# Learned estimates of DFT results for possibly hypothetical materials (not first-principles results)

[ML-r2SCAN] AlN (0001) covered by InP₃: interface energy = 2.0 J/m²
[ML-r²SCAN+rVV10] Sb₂SeS₂ (space group Pnma), (0 1 0) facet: ionization potential = 5.5 eV